Estimated by a model fitted to DFT

ML-predicted r²SCAN+rVV10 predicts that Fm-3m Co2FeAl(111) on Fm-3m Pt(100) has a W_sep of 4.89 J m-2.